MnFeSn4 in P4/nbm, #125 by ML-r2SCAN → plasma frequency ωp 3.05 eV
MgGaTe3 in P21/m, #11 by ML-r2SCAN → plasma frequency ωp 2.22 eV
Zn3Pt in Imm2, #44 by ML-r2SCAN → plasma frequency ωp 6.89 eV
Ni8B3Pd4Pt in Cmcm, #63 by ML-r2SCAN → plasma frequency ωp 3.46 eV
SrGaTeO6 in P-31c, #163 by ML-r2SCAN → plasma frequency ωp 0.74 eV
InTi4N5 in P2/m, #10 by ML-r2SCAN → plasma frequency ωp 4.32 eV
Zr6AlS2 in Pnnm, #58 by ML-r2SCAN → plasma frequency ωp 2.05 eV
Sc6C2O2N in C2/m by ML-r²SCAN+U → plasma frequency ωp 2.80 eV
SrY2Al9Ga6 in Cmcm, #63 by ML-r²SCAN, from the Fermi surface → ⟨ħω_p⟩ 3.80 eV
LaTi2Zn4 in I4/mmm, #139 by ML-r2SCAN → plasma frequency ωp 2.72 eV
W3Ni4Pt2 in C2/m by ML-r2SCAN → plasma frequency ωp 3.33 eV
Zr2NiTe5 in C2, #5 by ML-r²SCAN+rVV10 → plasma frequency ωp 1.26 eV
Sr2NbSb2 in C2/m, #12 by ML-r²SCAN+rVV10 → plasma frequency ωp 1.25 eV
CaMn2B6 in Immm, #71 by ML-r2SCAN → plasma frequency ωp 2.67 eV
HfTa2NbMo9 in C2, #5 by ML-r2SCAN → plasma frequency ωp 5.95 eV
Zr2Ni in I4/mcm, #140 by ML-r2SCAN → plasma frequency ωp 3.10 eV